Surrogate-model predictions for known or invented materials

Q: What does ML-r²SCAN give for monoclinic Ag3Te6Ge in P21/m?
A: The heat of formation is -0.02 eV atom⁻¹.

Q: What does ML-r²SCAN give for tetragonal Li4CePuPa2N8 in I-4m2?
A: The mh is 1.65 m₀.

Q: What does ML-r2SCAN with HSE06's shift give for a-(SnO$_{2}$)$_{0.455}$(Ga$_{2}$O$_{3}$)$_{0.136}$(WO$_{3}$)$_{0.239}$(ZnO)$_{0.17}$ (remark: a learned potential made the glass; this method failed a lab check)?
A: The estimated Tauc band gap is 3.58 eV.

Task: estimate the ML-r²SCAN result for a film of RhSi on AlGaN2(000-1).
Answer: specific interfacial energy 1.68 J/m^2

Task: estimate the ML-r2SCAN+U result for trigonal MgMnPbF6 in P312.
Answer: estimated electronic band gap 4.16 eV

Task: estimate the ML-DD-RSH-CAM result for Cu vacancy in Cu2In2TeS3 in C2 (remark: further charges may be stable).
Answer: transition level ε(0/-) measured from the VBM 0.04 eV

Q: What does ML-r²SCAN give for amorphous Mg25P48Zr27 (remark: a learned potential made the glass; the modulus is about 15% above a fully relaxed glass's)?
A: The Young's modulus is 93 GPa.

Task: estimate the ML-r2SCAN+rVV10 result for ZrSiO4(100) deposited on 6H SiC(10-10) (remark: this method failed a lab check).
Answer: separation work 1.85 J/m^2

Task: estimate the ML-r²SCAN result for CaHf4Pd5 in P4/mmm.
Answer: heat of formation -0.66 eV atom⁻¹

Task: estimate the ML-r²SCAN result for a neutral hafnium vacancy in trigonal Hf4Hg3TlN2 in P-3m1 (under hafnium-rich conditions).
Answer: energy of formation 2.83 eV

Q: What does ML-r²SCAN give for a (11-1)-oriented monoclinic Ca3YbBr12O4 surface in Cm?
A: The workfunction is 6.22 eV.

Task: estimate the ML-r2SCAN+U result for triclinic Cu3MgO6 in P1.
Answer: Drude plasma energy ħΩ_p 0.47 eV

Q: What does ML-r²SCAN give for the (221) surface of Sc4MgC2Se in Pm-3m?
A: The workfunction is 3.05 eV.

Task: estimate the ML-r2SCAN+rVV10 with HSE06 band edges result for a sulfur vacancy in tetragonal AgCd2AlS4 in I-42m (growth conditions giving the lowest defect formation energy) (remark: further charges may be stable).
Answer: E_form (EF at midgap) 2.30 eV

Task: estimate the ML-r2SCAN with HSE06 band edges result for F on Se's site in MgSe2 in R-3m (in the growth that favours it most) (remark: further charges may be stable).
Answer: E_form (EF at midgap) 1.27 eV

Task: estimate the ML-r2SCAN+U result for triclinic AgVO3 in P-1 (300 K).
Answer: monoisotopic lattice thermal conductivity 1.21 W m-1 K-1

Q: What does ML-r²SCAN give for NbCo4Zn4 in I4/mmm?
A: The Drude plasma energy ħΩ_p is 3.18 eV.

Q: What does ML-r2SCAN+D3 give for a-GeAsTe (atomic ratio Ge:As:Te = 43:11:46) (remark: a learned potential made the glass)?
A: The E_form is 0.08 eV atom⁻¹.

Task: estimate the ML-r2SCAN+rVV10 result for monoclinic Sn2Hg6Ge4Bi3P9 in P21/c.
Answer: average LTC at 300 K excluding isotope scattering, from r2SCAN Boltzmann transport calculations 0.49 W m-1 K-1

Task: estimate the ML-r²SCAN result for orthorhombic ScCuSi in Pnma.
Answer: Drude plasma energy ħΩ_p 2.03 eV

Task: estimate the ML-r2SCAN+rVV10 result for InNbO4(11-1) deposited on SnO2(101), lattice match 3 (remark: this method failed a lab check).
Answer: separation work 2.17 J/m^2

Q: What does ML-r2SCAN+rVV10 give for Al(001) on RuB2(110) (ruthenium diboride structure) (remark: this method failed a lab check)?
A: The ideal work of separation (W_sep) is 3.00 J/m^2.

Q: What does ML-r2SCAN+rVV10 with HSE06 band edges give for Mo2C(111) on top of CaGa2As2(11-20) (remark: this method failed a lab check)?
A: The Ec − EF at the interface is 0.74 eV.

Q: What does ML-r2SCAN+rVV10 with HSE06 band edges give for Li on Pb's site in Pb7TeO13 in R3m (remark: further charges may be stable)?
A: The transition level ε(+/0) measured from the VBM is 0.48 eV.

Task: estimate the ML-HSE06 result for orthorhombic Li2UZr2Se6 in Fmmm.
Answer: estimated electronic band gap 0.00 eV

Q: What does ML-r²SCAN give for tetragonal Mg3Sc3NiAg4Sn2 in P-4?
A: The Drude plasma energy ħΩ_p is 3.64 eV.

Task: estimate the ML-PBEsol result for orthorhombic SrV3Sb4 in Fmmm.
Answer: bulk modulus B0 75 GPa

Task: estimate the ML-HSE06 result for a (010)-oriented triclinic K2Ir(SO4)2·2H2O surface in P-1 (from the bulk band edges).
Answer: ionisation energy 5.85 eV

Q: What does ML-HSE06 + spin-orbit coupling give for the In0.5625Al0.125Ga0.3125As/In0.375Al0.1875Ga0.4375As heterojunction, strained to InP (001) (remark: this method failed a lab check)?
A: The VBO (In0.5625Al0.125Ga0.3125As − In0.375Al0.1875Ga0.4375As) is 0.00 eV.

Q: What does ML-r²SCAN give for a stack with a mixed oxide of yttrium (75%) and holmium (25%) between amorphous SiO2 and amorphous HfO2 (remark: a learned potential made the glass; this method failed a lab check; the HfO2 is largely crystalline)?
A: The change in threshold voltage is -0.377 V.

Task: estimate the ML-HSE06 result for tetragonal KAlSiO4 in I-4.
Answer: ion-clamped dielectric constant 2.24

Q: What does ML-r2SCAN+U give for Mg2CrF6 in P42/mnm (at 300 K)?
A: The monoisotopic lattice thermal conductivity is 8.5 W m-1 K-1.